ML-DFT (r2SCAN) predicts that the Al(W) alloy at 700 K has a ΔG_seg at grain boundaries of -0.35 eV.
ML-DFT (r2SCAN) gives orthorhombic POI [#24] a low-frequency dielectric constant of 7.0.
ML-DFT (r2SCAN) predicts that trigonal Bi4TeS3F4 [#156] has an incompressibility of 46.0 GPa.
ML-HSE06+SOC gives an InxGa1−xAs (x = 0.5625)/CdS1−xTex (x = 0.0625) heterostructure, coherently strained to (001)-oriented InP (remark: this method failed a lab check) a barrier height for electrons going from In0.5625Ga0.4375As to CdS0.9375Te0.0625 of 0.11 eV.
ML-hybrid DFT (HSE06) gives the monoclinic SrAg2CuF6(001) surface [#14] (from the bulk band edges) an E_vac − E_VBM of 7.14 eV.
ML-r²SCAN+rVV10 gives trigonal K2Pt(OH)6 [#147] an electron effective mass m* of 1.74 m₀.
ML-r²SCAN+rVV10 with HSE06 band edges gives C2/c YNbO4(22-1) on P-4m2 Si3Ge(112) [diamond structure (110)] a barrier height for holes going from YNbO4 to Si3Ge of -4.13 eV.
ML-DFT (r2SCAN) gives CaSb2O6 [P-31m] (remark: without LO-TO splitting) a highest Γ-point phonon frequency of 676 cm⁻¹.
ML-DFT (r2SCAN) gives CuAl on CdTe (001) an areal energy density of the interface of 0.98 J/m2.
ML-r²SCAN+U gives monoclinic Ni2TiSi2O8 [#7] a shear modulus of 71 GPa.
ML-DFT (r2SCAN) gives amorphous Ag62Mg19Y19 oxide (remark: a learned potential made the glass) an energy of formation of -1.79 eV/atom.
ML-r²SCAN with HSE06 band edges predicts that Zn on the As site in tetragonal MgGa2SiAs4 [#121] (in the growth regime where the defect forms most readily) (remark: further charges may be stable) has an energy of defect formation with the Fermi level at the gap centre of 2.50 eV.